Learned estimates of DFT results for real and hypothetical materials

At the ML-r²SCAN+U level, the (0001) surface of CuFe2O4H (space group R-3m) shows an ionization potential of 4.03 eV.